# Estimates from a network trained on simulations for materials that may not exist

ML-HSE06 + spin-orbit coupling gives In0.0625Al0.125Ga0.8125As/In0.5Al0.125Ga0.375As on AlAs(110) an estimated E_g(In0.5Al0.125Ga0.375As) of 0.9 eV.

ML-r2SCAN+rVV10 predicts that hexagonal manganese disulfide (MnS2) in P63/mmc, hexagonal has a F_vib including zero-point energy at 50 K of 47 meV/atom.

ML-r2SCAN+rVV10 gives a triclinic AuAsS4(001) slab in P-1, triclinic an average surface stress (f_xx + f_yy)/2 (positive in tension) of 0.0 N/m.

ML-r2SCAN with HSE06 band edges gives MgIn on CdSe(10-10) (remark: this method failed a lab check) an E_F − E_v at the interface of 1.7 eV.

ML-hybrid DFT (HSE06) gives C on As's site in AgAl3As2Se2 in P-4m2 (remark: further charges may be stable) a charge-state transition level (0/1−) under the CBM of 2.0 eV.

ML-DFT (r2SCAN) gives NiAu2F8 in P21/c (at 300 K) a percentage contribution of four-phonon processes to the scattering of heat-carrying phonons of 14.

ML-DFT (r2SCAN) predicts that MnNi2Sb in P4/mmm has an absorption cross section per unit volume of a small sphere in water from 700 to 1350 nm of 5.4 μm²/μm³.

ML-r2SCAN+rVV10 predicts that rhombohedral NaYSe2 in R-3m, rhombohedral has a cohesive energy of the solid of 4.7 eV per atom.

ML-r2SCAN+rVV10 predicts that tetragonal BPSe4 in P-42c, tetragonal has a modulus of elasticity of 32 GPa.

ML-r2SCAN shifted to the HSE06 gap predicts that CsGdMo2O8 in P-3m1 has an ordinary refractive index at 589 nm of 1.8.

ML-r2SCAN shifted to the HSE06 gap predicts that monoclinic GdIn3S6 in P21/m, monoclinic has a n_∞ of 2.7.

ML-DFT (r2SCAN) predicts that monoclinic DyZr3N2 in C2/m, monoclinic has a bulk-to-shear modulus ratio of 2.1.

ML-r2SCAN+rVV10 shifted to the HSE06 gap gives orthorhombic Sr4SbCl5 in Immm, orthorhombic an α_dir(589 nm) of 1 per μm.

ML-r2SCAN+U+rVV10 predicts that orthorhombic Tl2VCl3F in Immm, orthorhombic has a bulk modulus of 33 GPa.

ML-DFT (r2SCAN) gives Ca3InRhO6 in R-3c an electron Fröhlich coupling constant of 1.8.

ML-r2SCAN+U predicts that orthorhombic ZnCoF4 in Ama2, orthorhombic has a density-of-states mass of conduction electrons of 0.5 m0.